A fitted model's guesses for real and hypothetical materials

Compound; Space group; Functional; High-frequency dielectric constant
Nd4Zr3O12; P1; ML-HSE06; 4.10